Estimates from a network trained on simulations

Mo$_3$GaN$_5$ (space group P4/mmm) by ML-r²SCAN -> largest atomic moment 0.5 μB
Rh$_4$SrSi$_3$ (space group P2$_1$/m) by ML-r²SCAN -> permittivity at 633 nm (ε1) 1
corundum-type Co$_2$O$_3$, neutral vacancy on the O sublattice by ML-r²SCAN+U -> change of the net moment by a vacancy 0.00 μB
Ni$_4$La$_3$As$_4$ (space group Immm) by ML-r²SCAN -> volume 19 Å³ per atom
Cr(110) on Sn-ended CaSnO3(010) (orthorhombic perovskite structure) by ML-r²SCAN+rVV10 -> spacing 1.3 Å
ordered ZnSnAs$_{0.5}$P$_{1.5}$ (space group C2) by ML-r²SCAN+rVV10 and r²SCAN -> largest harvesting figure 0.0 GPa
CsRb₂KV₂O₇ (space group C2/m), at 300 K by ML-r²SCAN -> median speed (heat carriers) 1.8 km/s
CrZr$_2$W (space group P-62c) by ML-r²SCAN -> interband ε2 (1.5 eV) 33